ML-r²SCAN+U gives NaPdF4 (P2_1/c, #14) (evaluated at temperature T = 300 K) an isotopically pure lattice thermal conductivity of 2.2 W/(m K).
ML-r²SCAN+rVV10 gives RuSeS (Fdd2, #43) a mean lattice thermal conductivity with one isotope of each element at 300 K by the Boltzmann equation in r2SCAN of 26 W/(m K).
ML-r²SCAN+U gives Ba2Ga3O9 (P2_1, #4) (evaluated at temperature T = 300 K) an isotopically pure lattice thermal conductivity of 1.4 W/(m K).
ML-r²SCAN+rVV10 gives Ga16BiAs15 (P3m1) a mean lattice thermal conductivity with one isotope of each element at 300 K by the Boltzmann equation in r2SCAN of 21 W/(m K).
ML-DFT-r2SCAN predicts that HoTaO4 (I4_1/a, #88) has a mean lattice thermal conductivity with one isotope of each element at 300 K by the Boltzmann equation in r2SCAN of 4 W/(m K).
ML-r²SCAN+rVV10 gives Pb3SiTe4 (R3m, #160) a mean lattice thermal conductivity with one isotope of each element at 300 K by the Boltzmann equation in r2SCAN of 0.7 W/(m K).
ML-r²SCAN+U predicts that AuTaO4 (P-1, #2) (evaluated at temperature T = 300 K) has an isotopically pure lattice thermal conductivity of 9 W/(m K).
ML-DFT-r2SCAN gives Hg7Zn8SnS16 (P1, #1) (evaluated at temperature T = 300 K) an isotopically pure lattice thermal conductivity of 0.8 W/(m K).
ML-DFT-r2SCAN gives RaWO4 (I41/a) a mean lattice thermal conductivity with one isotope of each element at 300 K by the Boltzmann equation in r2SCAN of 2.1 W/(m K).
ML-DFT-r2SCAN predicts that K8Mn5BMo8O35 (P-3, #147) (temperature: 300) has a mean lattice thermal conductivity with one isotope of each element at 300 K by the Boltzmann equation in r2SCAN of 1.1 W/(m K).
ML-DFT-r2SCAN predicts that Ba2Sc2O5 (Ima2, #46) (evaluated at temperature T = 300 K) has an isotopically pure lattice thermal conductivity of 3.1 W/(m K).
ML-DFT-r2SCAN gives ZnCo2O4 (Fd-3m) a mean lattice thermal conductivity with one isotope of each element at 300 K by the Boltzmann equation in r2SCAN of 62 W/(m K).